These calculated values have been blurred a little, so none is exact.

Within approximate HSE06, the association energy for neutral pair from neutral constituents (positive = bound) for a Ca–Mn defect pair (CaGa–MnGa) in gallium mononitride comes to about 1.0 eV.
System: Ca solute in Mo at 550 K; functional: approximate r2SCAN; grain boundary segregation energy for the lowest-energy site: about -2.0 eV.
In the approximate r2SCAN description of N in place of Ge or Si at the interface of Si0.5Ge0.5 on Si(001) (1.69×10¹⁴ per cm²) (remark: another sort of site lies lower; the alloy is an ordered stand-in), the band offset shift (Si$_{0.5}$Ge$_{0.5}$ − Si) is 0.01 eV.
The approximate HSE06 data give the association energy for C$_{O}^{••••••}$ + H$_{i}^{•}$ ⇌ (C$_{O}$-H$_{i}$)$^{•••••••}$ (positive = bound) for C on O's site next to interstitial H in monoclinic HfO2 (P21/c) (remark: C_O–H_i(+7) may not be converged; the host may rearrange around C_O(+6); C_O(+6) may not be converged) as -1.90 eV.
In the case of Zn-vacancy-assisted migration of Zn-site Be in zinc-blende ZnS (charge state -2), the highest saddle-point energy for solute jumps from approximate HSE06 is about 1.7 eV.
Evaluating the association energy for neutral pair from neutral constituents (positive = bound) for a H–H defect pair (H$_{i}$–H$_{i}$) in germanium with approximate HSE06 gives about 2.0 eV.
Our approximate r²SCAN+rVV10 with HSE06 band edges estimate of the CBO (Si$_3$Ge − PbSe) for Si$_3$Ge (112) [diamond structure (110)] on PbSe (110) is 0.83 eV.
The approximate HSE06 prediction for the ε(4+/2+) − E$_v$ of a Ba–C defect pair (BaHf–CO) in monoclinic hafnium(IV) oxide (P2$_1$/c) (remark: the host may rearrange around Ba_Hf–C_O(+4); Ba_Hf–C_O(+4) may not be converged) is 2.4 eV.
With approximate HSE06 + spin-orbit coupling, the VBO (In$_{0.3125}$Al$_{0.25}$Ga$_{0.4375}$As − InP) for an In$_{0.3125}$Al$_{0.25}$Ga$_{0.4375}$As/InP heterostructure on InP(110) is about 0.48 eV.
In approximate HSE06 + spin-orbit coupling, the VBO (GaP − Al$_{0.25}$Ga$_{0.75}$As$_{0.1875}$P$_{0.8125}$) associated with a GaP/Al$_{0.25}$Ga$_{0.75}$As$_{0.1875}$P$_{0.8125}$ heterostructure on GaP(001) is about 0.2 eV.
In the approximate HSE06 description of an Al–N defect pair (Al$_{Ga}$–N$_{i}$) in gallium mononitride, the association energy for neutral pair from neutral constituents (positive = bound) is about 0.7 eV.
For Cu as an interstitial at the interface of In0.25Ga0.75As on GaAs(001) (1.56×10¹⁴ per cm²), approximate HSE06 gives the E(solute at interface) − E(solute in bulk In$_{0.25}$Ga$_{0.75}$As) as 0.1 eV.
